Estimated by a model fitted to DFT

* CoB(210) [Pnma]/HfO2(001) [P42/nmc] junction: ML-r²SCAN+rVV10 (remark: this method failed a lab check: work of separation) interface separation energy 1.1 J/m²
* R-3m PtCoO2(11-20) on Pm-3m BaSnO3(100): ML-r²SCAN+rVV10 (remark: this method failed a lab check: work of separation) interface separation energy 2 J/m²
* Mo(100) [Im-3m]/Nb2GaC(0001) [P63/mmc] junction: ML-r²SCAN+rVV10 interface separation energy 4.9 J/m²
* Dy(0001) [P63/mmc]/BP(111)B [F-43m] junction: ML-r²SCAN+rVV10 (remark: this method failed a lab check: work of separation) interface separation energy 3.6 J/m²
* RhSi(100) [P213]/AgAlTe2(101) [I-42d] junction: ML-r²SCAN+rVV10 (remark: this method failed a lab check: work of separation) interface separation energy 1.1 J/m²
* PrCd(111) [Pm-3m]/KBr(100) [Fm-3m] junction: ML-r²SCAN+rVV10 (remark: this method failed a lab check: work of separation) interface separation energy 0.4 J/m²
* TaN(10-10) [P-62m]/WC(10-11) [P-6m2] junction: ML-r²SCAN+rVV10 interface separation energy 4.6 J/m²
* PbTiO3(100) [Pm-3m]/BaTiO3(100) [P4mm] junction: ML-r²SCAN+rVV10 interface separation energy 2.6 J/m²
* Ir(001)–Sr-ended SrMoO3(001) (cubic perovskite structure) interface: ML-r²SCAN+rVV10 (remark: this method has passed no lab check, and failed one on pairs that react) work of interfacial separation per unit area 1.8 J/m²
* Al(110) [Fm-3m]/Nb3S4(11-20) [P63/m] junction: ML-r²SCAN+rVV10 interface separation energy 1.2 J/m²
* TiGe2(111) [Fddd]/TaN(11-20) [P-6m2] junction: ML-r²SCAN+rVV10 interface separation energy 2.7 J/m²
* Nb(110) [Im-3m]/Cr5B3(001) [I4/mcm] junction: ML-r²SCAN+rVV10 interface separation energy 5.3 J/m²
* W(111) [Im-3m]/TmTl(110) [Pm-3m] junction: ML-r²SCAN+rVV10 interface separation energy 3.2 J/m²
* BaMgF4(010) [Cmc21]/InN(11-20) [P63mc] junction: ML-r²SCAN+rVV10 interface separation energy 0.5 J/m²
* ScNi2(111) [Fd-3m]/RbPrSe2(10-11) [R-3m] junction: ML-r²SCAN+rVV10 (remark: this method failed a lab check: work of separation) interface separation energy 1.1 J/m²
* Mg(0001) [P63/mmc]/SrHg(110) [Pm-3m] junction: ML-r²SCAN+rVV10 interface separation energy 1.2 J/m²